These calculated values have been blurred a little, so none is exact

* monoclinic HfO2, W at a site normally held by Hf in the first coordination shell of interstitial O: approximate HSE06 (remark: W_Hf–O_i(+2) is lower with its parts further apart) binding energy for W_Hf(+2) + O_i(0) → W_Hf–O_i(+2) -0.08 eV
* α-Al2O3, Cl_O with a neighbouring V_O, q = +1: approximate HSE06 (remark: At the highest saddle the closed shell isn't the lowest electronic state) migration energy (within the (0 0 1) plane) 5.01 eV
* 4H-SiC (P63mc), C on Si's site next to vanadium (V, which isn't a vacancy) on Si's site: approximate HSE06 charge-state transition level (0/1+) referenced to the VBM 0.88 eV